Estimates from a network trained on simulations for possibly hypothetical materials

KPdF3 (space group Pm-3m), at a temperature of 300 K by ML-r2SCAN meta-GGA → isotopically pure lattice thermal conductivity 1.71 W/(m K)
Ba3InN3 (space group P21/c), temperature: 300 by ML-r2SCAN meta-GGA → mean lattice thermal conductivity with one isotope of each element at 300 K by the Boltzmann equation in r2SCAN 1.00 W/(m K)
In2S5 (space group Pnnm) by ML-r2SCAN+rVV10 → mean lattice thermal conductivity with one isotope of each element at 300 K by the Boltzmann equation in r2SCAN 2.30 W/(m K)
Ca2InO3Cl (space group P4/nmm), at a temperature of 300 K by ML-r2SCAN meta-GGA → isotopically pure lattice thermal conductivity 2.88 W/(m K)
Ca3Tm6Sc2GaCu3O18 (space group P-1), temperature: 300 by ML-r2SCAN meta-GGA → mean lattice thermal conductivity with one isotope of each element at 300 K by the Boltzmann equation in r2SCAN 3.4 W/(m K)
Cd4TeS3 (space group Pmn21), at a temperature of 300 K by ML-r2SCAN+rVV10 → isotopically pure lattice thermal conductivity 4.1 W/(m K)
Li3FeN2 (space group Pmma), temperature: 300 by ML-r2SCAN meta-GGA → mean lattice thermal conductivity with one isotope of each element at 300 K by the Boltzmann equation in r2SCAN 9.2 W/(m K)
Ag2AlGaSe4 (space group I-4), at a temperature of 300 K by ML-r2SCAN meta-GGA → isotopically pure lattice thermal conductivity 0.68 W/(m K)
MgMnPd2F10 (space group Cm), at a temperature of 300 K by ML-r2SCAN+rVV10 → isotopically pure lattice thermal conductivity 4.1 W/(m K)
Hf3MgZn2O9 (space group Pm), temperature: 300 by ML-r2SCAN meta-GGA → mean lattice thermal conductivity with one isotope of each element at 300 K by the Boltzmann equation in r2SCAN 5.5 W/(m K)
ZnB2Se4 (space group Pban), temperature: 300 by ML-r2SCAN+rVV10 → mean lattice thermal conductivity with one isotope of each element at 300 K by the Boltzmann equation in r2SCAN 6.5 W/(m K)
Ga2Po5 (space group I422) by ML-r2SCAN+rVV10 → mean lattice thermal conductivity with one isotope of each element at 300 K by the Boltzmann equation in r2SCAN 1.58 W/(m K)
Sr4LaBiTe4 (space group I4/m), temperature: 300 by ML-r2SCAN+rVV10 → mean lattice thermal conductivity with one isotope of each element at 300 K by the Boltzmann equation in r2SCAN 6.1 W/(m K)
Y2GeO5 (space group I4/mmm), at a temperature of 300 K by ML-r2SCAN meta-GGA → isotopically pure lattice thermal conductivity 6.7 W/(m K)
Zn2BeS3 (space group Cmc21) by ML-r2SCAN+rVV10 → mean lattice thermal conductivity with one isotope of each element at 300 K by the Boltzmann equation in r2SCAN 19.2 W/(m K)
KBMo2O8 (space group P4/ncc), at a temperature of 300 K by ML-r2SCAN meta-GGA → isotopically pure lattice thermal conductivity 1.36 W/(m K)